Learned estimates of DFT results

We ran ML-r²SCAN on Sc6C3Se2 in C2/m and found that its plasma energy ħω_p is 2.2 eV.
When In3VO6 in No. 2 is calculated with ML-HSE06, the predicted bandgap is 1.9 eV.
When TeSeSO in No. 8 (carriers: electrons) is calculated with ML-HSE06 with spin-orbit coupling where it matters, over all directions, the electron effective mass is 0.4 m₀.
We ran ML-r²SCAN on Ag2FeAlSe2S2 in P1 (remark: without LO-TO splitting) and found that its highest-frequency Γ mode without LO–TO splitting is 406 cm^-1.
We ran ML-r²SCAN+rVV10 on As–Te–Se glass (10 at.% As, 45 at.% Te and 45 at.% Se) (remark: a learned potential made the glass) and found that its Young modulus is 17 GPa.
We ran ML-r²SCAN on RaSb4O11 in P6322 and found that its electronic contribution to the dielectric constant is 3.7.
We ran ML-r²SCAN on amorphous SiO2/HfO2 with an oxide layer of 50% C and 50% Ca (remark: a learned potential made the glass; this method failed a lab check; the HfO2 is largely crystalline) and found that its threshold voltage shift is -0.77 V.
We ran ML-r²SCAN+U on Ba2CoTaO6 in No. 71 (remark: without LO-TO splitting) and found that its highest-frequency Γ mode without LO–TO splitting is 782 cm^-1.
We ran ML-r²SCAN+rVV10 on a (100) slab of Ti2GeO6 in No. 87 and found that its surface formation energy is 0.9 J m⁻².
When Zn_i migration in ZnSe in No. 186 (ion charge: 2, path: the easiest) is calculated with ML-HSE06 on a learned potential's paths, the migration energy ΔE_m is 0.5 eV.
When NiV3O6 in No. 148 is calculated with ML-r²SCAN, the rigidity modulus is 87 GPa.
When a (31-1) slab of Ba2Pt3O8 in No. 12 is calculated with ML-r²SCAN, the surface formation energy is 0.9 J m⁻².